Machine-learning estimates for real and hypothetical materials.

| formula | space group | system | method | remark | result |
|---|---|---|---|---|---|
| WAgRhZn | P4mm, #99 | - | ML-r2SCAN | - | longitudinal sound speed 4.58 km/s |
| CdMgO2 | Pna21 | at 300 K | ML-r2SCAN | - | frequency below which heat is carried (50%) 46.2 cm-1 |
| Ga2SnSb4As2 | Pnma, #62 | V_Ga× defect, Ga-rich | ML-r2SCAN+rVV10 | - | unrelaxed formation energy 2.44 eV |
| ordered Sc2CuSi2.4Ge1.6 | Cmcm, #63 | - | ML-r2SCAN | - | net magnetic moment 0.000 μB per atom |
| ordered Cs1.5Na0.5Te | Ibam, #72 | - | ML-r2SCAN+rVV10 | - | predicted least direct gap 2.32 eV |
| ordered Ta1.75Nb0.25GaFe2Sb | I-43m, #217 | - | ML-r2SCAN | - | vibrational free energy (600 K) -128 meV/atom |
| PaTl3Tc6Sb2O24 | P-3, #147 | - | ML-HSE06 | - | predicted least direct gap with spin-orbit coupling 2.45 eV |
| As2S3 | P-1, #2 | Cu_i defect, in the growth that favours it most | ML-r2SCAN+rVV10 with HSE06 band edges | further charges may be stable | formation energy with Fermi level at valence band top (charge +1) -0.22 eV |
| BaAcGaS4 | P21/m, #11 | at 300 K | ML-r2SCAN+rVV10 | - | median lifetime (heat carriers) 5.0 ps |
| CsAg3TiSe4 | P21/m, #11 | - | ML-HSEsol | - | density 5.45 g/cm³ |
| ZnO(0001)B [P63mc]/AgScO2(01-12) [R-3m] heterojunction | - | - | ML-r2SCAN+rVV10 with HSE06 band edges | - | conduction offset (film less substrate) -1.51 eV |
| ScTaOs | Cmcm, #63 | - | ML-r2SCAN | - | states at the Fermi level 0.628 per eV per atom |
| Y3Mg9Ag2 | Immm, #71 | - | ML-r2SCAN | - | plasmonic quality −ε1/ε2 at 633 nm 0.67 |
| InxGa1−xSb (x = 0.0625)/In0.8125Ga0.1875As0.6875Sb0.3125 heterojunction, (001) orientation, at the in-plane lattice constant of AlSb | - | - | ML-HSE06 + spin-orbit coupling | - | predicted second layer's gap 0.098 eV |
| KZnP3O9 | R3, #146 | - | ML-r2SCAN + spin-orbit coupling | - | conduction spin splitting coefficient α 0.0557 eV Å |
| TiSi2(111) [Fddd]/Ca2Si(001) [Pnma] stack | - | - | ML-r2SCAN+rVV10 with HSE06 band edges | this method failed a lab check | hole barrier 0.21 eV |